ML-r2SCAN with HSE06's shift predicts that amorphous Al92Bi8 oxide (remark: a learned potential made the glass; this method failed a lab check) has a predicted Tauc gap of 4.81 eV.